# A fitted model's guesses for known or invented materials

Formula  Space group  Functional  Remark  Result
YH$_{2}$(111) [Fm$\bar{3}$m] on a Pt$_{6}$Si$_{5}$(001) [P2$_{1}$/m] substrate  -  ML-r2SCAN+rVV10  this method failed a lab check  work per unit area to separate the interface into two free surfaces 2.58 J/m2
AlCrSe$_{3}$  Pnma  ML-r2SCAN  -  CBM effective mass 2.8 m₀